{"compound": "I6Na3Y", "space_group": "No. 5", "method": "ML-r2SCAN, averaged at 300 K, over all directions", "mean hole mass [mₑ]": 1.81}
{"compound": "Cl2H18Ni18O10", "space_group": "No. 2", "method": "ML-r2SCAN+rVV10", "hole mass [m_e]": 4.7}
{"compound": "La6Mg2O22Sn2Sr7", "space_group": "No. 122", "method": "ML-DFT (r2SCAN)", "hole mass [m_e]": 3.7}
{"compound": "Al3GeLiS7", "space_group": "No. 173", "method": "ML-DFT (r2SCAN)", "hole mass [m_e]": 2.23}
{"compound": "Mo4Sb2O17", "space_group": "P-1", "method": "ML-DFT (r2SCAN)", "hole mass [m_e]": 6.5}
{"compound": "BaCs3N18", "space_group": "No. 2", "method": "ML-DFT (r2SCAN)", "hole mass [m_e]": 21.9}
{"compound": "BaCs2FFeI5", "space_group": "No. 8", "method": "ML-r2SCAN+U", "hole mass [m_e]": 6.2}
{"compound": "AlB12H12", "space_group": "No. 2", "method": "ML-r2SCAN+rVV10", "hole mass [m_e]": 6.8}
{"compound": "N2RaSr2", "space_group": "No. 164", "method": "ML-r2SCAN+rVV10", "hole mass [m_e]": 1.46}
{"compound": "RbVF4·2H2O", "space_group": "C2/c", "method": "ML-r2SCAN+U", "hole mass [m_e]": 26.9}
{"compound": "C6CdF13NO9", "space_group": "No. 4", "method": "ML-r2SCAN+rVV10", "hole mass [m_e]": 29.4}
{"compound": "Cd3GeO5", "space_group": "No. 129", "method": "ML-r2SCAN+rVV10, averaged at 300 K", "mean hole mass [mₑ]": 1.88}
{"compound": "Br6MgPb2", "space_group": "No. 162", "method": "ML-r2SCAN+rVV10", "hole mass [m_e]": 1.33}
{"compound": "F13P4Tl", "space_group": "No. 82", "method": "ML-DFT (r2SCAN)", "hole mass [m_e]": 6.6}
{"compound": "NbNi2O5", "space_group": "No. 9", "method": "ML-r2SCAN+U+rVV10", "hole mass [m_e]": 5.0}
{"compound": "K2NiO10P2W", "space_group": "No. 74", "method": "ML-r2SCAN+U", "hole mass [m_e]": 4.8}
{"compound": "Cd4La3Mg2N12V3", "space_group": "No. 14", "method": "ML-DFT (r2SCAN)", "hole mass [m_e]": 2.20}
{"compound": "AlBLi2Se4", "space_group": "No. 82", "method": "ML-DFT (r2SCAN)", "hole mass [m_e]": 0.80}
{"compound": "Tl3FeMn2F9", "space_group": "P-3m1", "method": "ML-r2SCAN+U", "hole mass [m_e]": 30.6}
{"compound": "Ga3Ge6K6LaNa2", "space_group": "No. 14", "method": "ML-r2SCAN+rVV10", "hole mass [m_e]": 1.95}
{"compound": "BCsGeO4", "space_group": "No. 15", "method": "ML-DFT (r2SCAN)", "hole mass [m_e]": 5.8}
{"compound": "K3NaZr2Te6", "space_group": "C2/m", "method": "ML-r2SCAN+rVV10", "hole mass [m_e]": 0.52}
{"compound": "Cs2F5Ga", "space_group": "No. 123", "method": "ML-DFT (r2SCAN)", "hole mass [m_e]": 6.6}
{"compound": "Cl7Na3Sn", "space_group": "No. 12", "method": "ML-r2SCAN+rVV10", "hole mass [m_e]": 4.2}